Rough figures, taken from calculations and perturbed at random

| Formula | Space group | System | Functional | Result |
|---|---|---|---|---|
| bixbyite In2O3 | Ia-3 | C on the O sublattice next to a single Sn atom replacing In | approximate HSE06 | binding energy (positive if they attract) (between neutral defects) 0.25 eV |
| GeO2 | - | Be interstitial with charge +2, α-quartz | approximate r2SCAN | long-range migration barrier (along [0 0 1]) 1.04 eV |